{"compound": "MnAl2Au", "space_group": "Amm2", "system": "(100) surface", "method": "ML-r2SCAN", "electron work function [eV]": 4.31}